1L-InSe in contact with IrTe$_2$ | ML-r2SCAN+rVV10 | unrelaxed work of separation: 0.28 J/m²
Ca$_6$W$_2$PN (space group P2$_1$/c, no. 14) | ML-HSE06 hybrid DFT | predicted band gap: 0.00 eV
amorphous Mg$_{0.37}$P$_{0.63}$ | ML-r2SCAN meta-GGA (remark: a learned potential made the glass) | density: 2.70 g/cm³
Sr$_2$CdO$_3$ (space group P$\bar{3}$m1, no. 164) | ML-G0W0 with spin-orbit coupling | predicted band gap: 4.10 eV
a-SiO$_2$/(Mo,Zr)O$_x$/a-HfO$_2$ (Mo:Zr = 50:50 in the interlayer) | ML-r2SCAN meta-GGA (remark: a learned potential made the glass; this method failed a lab check; the HfO2 is largely crystalline) | threshold shift: -0.177 V
Mg4In2C3N3 (space group P-3m1) | ML-r2SCAN meta-GGA | bulk modulus: 96 GPa
GeIrCuTi (space group Pmmm, no. 47) | ML-r2SCAN meta-GGA | plasma frequency: 4.12 eV
Ru2P on AlN(0001) | ML-r2SCAN meta-GGA | interface energy: 2.15 J/m²